{"formula": "BaOs4Sb12", "sg": "Im-3, cubic", "case": "Ba vacancy diffusion, path: the easiest", "xc": "ML-r²SCAN on a learned potential's paths", "migration energy ΔE_m [eV]": 3.9}
{"formula": "MgGaAlSe4", "sg": "I-4, tetragonal", "xc": "ML-r2SCAN", "remark": "without LO-TO splitting", "highest Γ-point phonon frequency [cm^-1]": 363}
{"formula": "a-LaNaScOx (La:Na:Sc = 49:30:21)", "xc": "ML-r2SCAN", "remark": "a learned potential made the glass", "static relative permittivity": 20}
{"formula": "Zn3O2S", "sg": "P42/mnm, tetragonal", "case": "Li_Zn center, Δμ at the growth limit of lowest defect ΔH_f", "xc": "ML-r²SCAN+rVV10 with HSE06 band edges", "remark": "further charges may be stable", "midgap formation energy [eV]": 0.8}